# ML estimates for materials that may not exist (not calculations)

crystal & symmetry & theory & result \\
\hline
Y$_{4}$CTe & C2/c & ML-r2SCAN & average linear thermal expansion coefficient at 300 K 10.6 ppm/K \\
Mg$_{12}$Zn$_{3}$CdSe$_{16}$ & P$\bar{4}$3m & ML-r2SCAN & average linear thermal expansion coefficient at 300 K 5.9 ppm/K \\
OsSn$_{2}$ & Pnma & ML-r2SCAN & average linear thermal expansion coefficient at 300 K 8.4 ppm/K \\
Nb3H2 & P4/mbm & ML-r2SCAN & average linear thermal expansion coefficient at 300 K 6.5 ppm/K \\
Y$_{4}$GaCSb & P$\bar{1}$ & ML-r2SCAN, quasi-harmonic to first order & r2SCAN-calculated average linear thermal expansivity at T = 300 K 9.5 ppm/K \\
FrN3 & I4/mcm & ML-r2SCAN, quasi-harmonic to first order & r2SCAN-calculated average linear thermal expansivity at T = 300 K 38.8 ppm/K \\
SnRuP & P321 & ML-r2SCAN & average linear thermal expansion coefficient at 300 K 8.0 ppm/K \\
Sr5Fe2Sb6 & Pbam & ML-r2SCAN+rVV10, quasi-harmonic to first order & r2SCAN-calculated average linear thermal expansivity at T = 300 K 14.4 ppm/K \\
TiAuMo & F$\bar{4}$3m & ML-r2SCAN, quasi-harmonic to first order & r2SCAN-calculated average linear thermal expansivity at T = 300 K 8.2 ppm/K \\
Pa2O & P63/mmc & ML-r2SCAN, quasi-harmonic to first order & r2SCAN-calculated average linear thermal expansivity at T = 300 K 8.2 ppm/K \\
Ba$_{12}$Ru$_{3}$WO$_{28}$ & P$\bar{1}$ & ML-r2SCAN & average linear thermal expansion coefficient at 300 K 13.7 ppm/K \\
Ba$_{2}$ZnSnN & P2$_{1}$/m & ML-r2SCAN & average linear thermal expansion coefficient at 300 K 14.9 ppm/K \\